Compound & Symmetry & Case & Method & Ionization potential [eV] \\
\hline
CdC2O4 & P-1 & (111) surface, from the bulk band edges & ML-DFT-r2SCAN & 7.4 \\
In2GeSe5 & P21/c & (001) surface, from the bulk band edges & ML-DFT-r2SCAN & 6.1 \\
C$_{20}$H$_{15}$N$_{2}$OP & P$\bar{1}$ & (10$\bar{1}$)-oriented surface, from the bulk band edges & ML-DFT-r2SCAN & 5.4 \\
Sr$_{2}$LaNb$_{3}$O$_{11}$ & Immm & (011)-oriented surface, from the bulk band edges & ML-DFT-r2SCAN & 6.4 \\
La2CuAlS5 & Cmc21 & (110) surface, from the bulk band edges & ML-DFT-HSE06 & 5.5 \\
MgAgF$_{3}$ & Pnma & (010)-oriented surface, from the bulk band edges & ML-DFT-r2SCAN & 6.4 \\
Cu2Cd3O5 & C2/c & (40-1) surface, from the bulk band edges & ML-DFT-r2SCAN & 4.8 \\
Bi$_{2}$O$_{3}$ & C2/m & (010)-oriented surface, from the bulk band edges & ML-DFT-HSE06 & 5.4 \\
GeS & Cmc2$_{1}$ & (100)-oriented surface, from the bulk band edges & ML-DFT-r2SCAN & 5.0 \\
CsHSi$_{2}$O$_{5}$ & Pnma & (031)-oriented surface, from the bulk band edges & ML-DFT-HSE06 & 7.7 \\
K3La2YAs6O21 & P-3m1 & (01-12) surface, from the bulk band edges & ML-DFT-r2SCAN & 7.1 \\
ZnNiSnF6 & P312 & (11-20) surface, from the bulk band edges & ML-DFT-HSE06 & 7.1 \\
Hg$_{3}$Ta$_{4}$O$_{12}$ & R3 & (0001)-oriented surface, from the bulk band edges & ML-DFT-HSE06 & 7.3 \\
Sr2InAlTe5 & Cmc21 & (110) surface, from the bulk band edges & ML-DFT-HSE06 & 5.5 \\
Rb$_{2}$PdBi$_{2}$ & Pmmm & (001)-oriented surface, from the bulk band edges & ML-r²SCAN+rVV10 & 2.4 \\
Lu2O3 & Pbca & (010) surface, from the bulk band edges & ML-DFT-HSE06 & 6.0 \\
MnAs$_{2}$O$_{6}$ & P$\bar{3}$1m & (10$\bar{1}$1)-oriented surface, from the bulk band edges & ML-r²SCAN+U & 7.7 \\
BaAl4Se7 & Pmn21 & (230) surface, from the bulk band edges & ML-DFT-HSE06 & 6.5 \\
Bi$_{6}$TeO$_{12}$ & R$\bar{3}$ & (11$\bar{2}$0)-oriented surface, from the bulk band edges & ML-DFT-r2SCAN & 5.1 \\
YBiO2Br2 & P4mm & (001) surface, from the bulk band edges & ML-DFT-HSE06 & 7.7 \\
Cs2Ga2O(NbO4)2 & P-1 & (001) surface, from the bulk band edges & ML-DFT-HSE06 & 6.7 \\
SrFeF$_{5}$ & P2$_{1}$/c & (010)-oriented surface, from the bulk band edges & ML-r²SCAN+U & 8.6 \\
YKO$_{2}$ & R$\bar{3}$m & (01$\bar{1}$5)-oriented surface, from the bulk band edges & ML-DFT-r2SCAN & 4.1 \\
RaSnTeS6 & P312 & (0001) surface, from the bulk band edges & ML-DFT-HSE06 & 4.4 \\
La2WO5(O2) & P21/c & (130) surface, from the bulk band edges & ML-DFT-r2SCAN & 6.5 \\
Sr3P14 & P21/c & (010) surface, from the bulk band edges & ML-DFT-r2SCAN & 4.7 \\
Sr$_{6}$CuRu$_{2}$O$_{12}$ & C2/m & (31$\bar{1}$)-oriented surface, from the bulk band edges & ML-DFT-r2SCAN & 4.7 \\
LuBi2O4Br & P4/mmm & (110) surface, from the bulk band edges & ML-DFT-HSE06 & 6.3 \\
C$_{14}$H$_{20}$CoCuN$_{4}$O$_{12}$ & P$\bar{1}$ & (001)-oriented surface, from the bulk band edges & ML-DFT-HSE06 & 6.2 \\
Rb2MgCl4 & Pnma & (100) surface, from the bulk band edges & ML-DFT-HSE06 & 7.4 \\
C$_{15}$H$_{13}$FN$_{2}$S & P$\bar{1}$ & (010)-oriented surface, from the bulk band edges & ML-DFT-HSE06 & 5.7 \\
BaSnAs$_{2}$Se$_{3}$ & P$\bar{1}$ & (122)-oriented surface, from the bulk band edges & ML-DFT-HSE06 & 4.8 \\